Compound  Theory  Remark  Electron barrier from the first layer into the second [eV]
K0.5Na0.5TaO3/BiScO3 on SrSnO3(001)  an ML model of a dielectric-dependent hybrid+SOC  this method failed a lab check  0.46
β-Al$_{0.25}$In$_{0.25}$Ga$_{1.5}$O$_3$/β-In$_{0.5}$Al$_{1.5}$O$_3$ heterojunction, pseudomorphic on β-In$_{0.25}$Ga$_{1.75}$O$_3$(010)  an ML model of a dielectric-dependent hybrid+SOC  this method failed a lab check  0.83